Task: estimate the ML-r²SCAN result for the (1 3 1) surface of orthorhombic BaO₅Zr₂ (space group Cmcm).
Answer: IP 5.5 eV

Q: What does ML-r²SCAN give for Ca2Pd3Al9 (space group Cmcm)?
A: The predicted VBM–CBM gap is 0.0 eV.

Q: What does ML-r²SCAN+rVV10 give for a Vac_Se⁰ center in orthorhombic Rb₃Se₃TeV (space group Pnma) (Se-rich)?
A: The energy of formation is 3.0 eV.

Q: What does ML-r²SCAN give for CoAlO3 (space group Pna21)?
A: The static relative permittivity is 11.

Q: What does ML-r²SCAN+U give for monoclinic HgIn₂O₆Ru (space group P2₁/c) (calculated at 300 K)?
A: The isotopically pure lattice thermal conductivity is 2.7 W/(m K).

Task: estimate the ML-r²SCAN+rVV10 result for 1L-PtTe₂ in contact with Rh(110).
Answer: unrelaxed W_sep 2.3 J/m^2

Task: estimate the ML-r²SCAN result for the (1 0 0) surface of orthorhombic Cu₂PtS₄Zn (space group Pmn2₁).
Answer: *OOH adsorption energy ΔE from r2SCAN 4.0 eV

Task: estimate the ML-r²SCAN+rVV10 result for 1L-BiOBr in contact with Rh(111).
Answer: unrelaxed W_sep 0.6 J/m^2

Task: estimate the ML-r²SCAN with HSE06 band edges result for a Ni₂Si contact to ZnO(0001̄) (remark: this method failed a lab check).
Answer: n-type SBH 0.1 eV

Q: What does ML-r²SCAN, from the Fermi surface give for monoclinic B₅Nb₂V₄ (space group C2/m)?
A: The ⟨ħω_p⟩ is 3.8 eV.

Q: What does ML-r²SCAN give for orthorhombic AsGeSeZn (space group Pca2₁) (temperature: 300)?
A: The isotopically pure average lattice thermal conductivity at 300 K (r2SCAN, BTE) is 7 W/(m K).

Q: What does ML-r²SCAN with HSE06 band edges give for a Rbᵢ center in monoclinic PbRbS₆TaTi (space group Cm) (remark: further charges may be stable)?
A: The (+/0) level relative to the valence band maximum is 1.2 eV.

Q: What does ML-HSE give for amorphous AsSeS (atomic ratio As:Se:S = 24:13:63) (remark: a learned potential made the glass)?
A: The predicted band gap excluding tail states is 2.7 eV.

Q: What does ML-r²SCAN+rVV10 give for amorphous Ge₁₅.₆Si₁₅.₂B₃O₆₆.₂ (remark: a learned potential made the glass)?
A: The density is 2.9 g/cm3.

Task: estimate the ML-r²SCAN, quasi-harmonic to first order result for orthorhombic CaGaNb₂ (space group Imma).
Answer: average linear CTE at 300 K (r2SCAN) 10 ×10⁻⁶ K⁻¹

Q: What does ML-r²SCAN give for monoclinic Ag₈Au₂Mg (space group C2/m)?
A: The rigidity modulus is 29 GPa.